ML-r²SCAN+U gives LiV₆P₃O₁₀ [P1] a CBM effective mass of 3.6 m_0.

ML-r2SCAN meta-GGA predicts that K₂CaP₂O₇ [I4/mmm] has a CBM effective mass of 0.54 m_0.